Machine-learning estimates, not calculations

formula, theory, remark, result
CuGaTe₂(110) covered by Te₂O₅(001), ML-estimated r2SCAN+rVV10, -, separation work 0.5 J m-2
Li(110) on Al2SiO5(001) (andalusite structure), ML-estimated r2SCAN+rVV10, this method failed a lab check: a work of adhesion's change between two substrates, ideal work of separation (W_sep) 1.6 J m-2
CuPN₂(100) covered by AlSb(111)B, ML-estimated r2SCAN+rVV10, -, separation work 2 J m-2
Rh(111) bonded to Ta₂C(011̄1), ML-estimated r2SCAN+rVV10, "this method has passed no lab check, and failed one on pairs that react", ideal work of separation (W_sep) 5 J m-2
Pm-3m TiRu(100) on I4/mmm Mn3Ga(001), ML-estimated r2SCAN+rVV10, -, separation work 4.2 J m-2
trigonal Si₃N₄(101̄0) covered by WC(101̄1), ML-estimated r2SCAN+rVV10, this method failed a lab check: work of separation, separation work 3.2 J m-2
Fd-3m ZnCr2O4(111) on Fd-3m Mg2GeO4(111), ML-estimated r2SCAN+rVV10, -, separation work 2.9 J m-2
CoPt(001) covered by CoSn(202̄1), ML-estimated r2SCAN+rVV10, -, separation work 3.4 J m-2